Estimated by a model fitted to DFT

At the ML-predicted HSE06 level, a nearest-neighbor pair of Re in place of one C atom and a N atom occupying a C site in 4H-SiC (remark: shallow levels aren't counted) shows a position of the +1/0 level above the VBM of 2.46 eV.

At the ML-HSE06 level, silver on the hafnium site paired with a Fe_i interstitial in HfO2 in Pca21 (remark: shallow levels aren't counted) shows a transition level above valence band (+1/0) of 1.91 eV.

According to estimated r2SCAN, Bi atom at an interstitial site in charge state +5 in ZrO2 in P42/nmc (tetragonal) has a diffusion barrier of 2.84 eV.

At the estimated HSE06 level, P occupying one O site in the first coordination shell of K at an interstitial site in bixbyite In2O3 shows a pair binding energy (P_O(-1) + K_i(+1) → P_O–K_i(0)) of 0.48 eV.